Learned estimates of DFT results (not first-principles results).

When Ccce AuSn4(010) on R-3m KPrTe2(10-14) is calculated with ML-r2SCAN+rVV10 with HSE06 band edges (remark: this method failed a lab check; 4f levels left out), the n-type Schottky barrier is 0.72 eV. We ran ML-r2SCAN+rVV10 with HSE06 band edges on Pd3Sn(100) [Pm-3m]/Te2O5(001) [P21] (remark: this method failed a lab check) and found that its n-type Schottky barrier is 0.59 eV. We ran ML-r2SCAN+rVV10 with HSE06 band edges on TiC(100) [Fm-3m]/YTaO4(001) [P2/c], coincidence cell 4 (remark: this method failed a lab check) and found that its n-type Schottky barrier is 1.84 eV. We ran ML-r2SCAN+rVV10 with HSE06 band edges on FeAl3Si2(001) [Pbcn]/AgCd2GaS4(100) [Pmn21] (remark: this method failed a lab check) and found that its n-type Schottky barrier is 0.30 eV. When Pm-3m RuAl(100) on P63mc InN(11-20) is calculated with ML-r2SCAN+rVV10 with HSE06 band edges (remark: this method failed a lab check), the n-type Schottky barrier is -0.77 eV. When R-3m Sb(01-15) on Pnma Ba2Si(001) is calculated with ML-r2SCAN+rVV10 with HSE06 band edges (remark: this method failed a lab check), the n-type Schottky barrier is 0.20 eV. When P-6m2 MoP(10-11) on R-3m RbLaO2(10-14), fit 2 is calculated with ML-r2SCAN+rVV10 with HSE06 band edges (remark: this method failed a lab check), the n-type Schottky barrier is 1.65 eV. We ran ML-r2SCAN+rVV10 with HSE06 band edges on P-6m2 WC(10-10) on Pnma LaLuO3(100) (remark: this method failed a lab check) and found that its n-type Schottky barrier is 3.30 eV. We ran ML-r2SCAN+rVV10 with HSE06 band edges on TiSi2(001) [Fddd]/IrF3(01-12) [R-3c] (remark: this method failed a lab check) and found that its n-type Schottky barrier is 2.22 eV. We ran ML-r2SCAN+rVV10 with HSE06 band edges on Au(110) [Fm-3m]/Cu2CdSnS4(001) [I-42m] (remark: this method failed a lab check) and found that its n-type Schottky barrier is 0.15 eV. When P4/mmm TiAl(101) on F-43m BN(110) is calculated with ML-r2SCAN+rVV10 with HSE06 band edges (remark: this method failed a lab check), the n-type Schottky barrier is 3.03 eV. When TiH2(101) [I4/mmm]/Ba2PdF6(100) [Cmce] is calculated with ML-r2SCAN+rVV10 with HSE06 band edges (remark: this method failed a lab check), the n-type Schottky barrier is 1.06 eV. When W2B(001) [I4/mcm]/TiO2(100) [P42/mnm] is calculated with ML-r2SCAN+rVV10 with HSE06 band edges (remark: this method failed a lab check), the n-type Schottky barrier is 0.54 eV. We ran ML-r2SCAN+rVV10 with HSE06 band edges on Ru(10-10) [P63/mmc]/PbTiO3(210) [P4mm] (remark: this method failed a lab check) and found that its n-type Schottky barrier is 0.89 eV. We ran ML-r2SCAN+rVV10 with HSE06 band edges on P-62m Pt2Ge(10-10) on Amm2 BaTiO3(010) (remark: this method failed a lab check) and found that its n-type Schottky barrier is 0.36 eV. When Ni3P(110) [I-4]/KCl(100) [Fm-3m] is calculated with ML-r2SCAN+rVV10 with HSE06 band edges (remark: this method failed a lab check), the n-type Schottky barrier is 2.68 eV.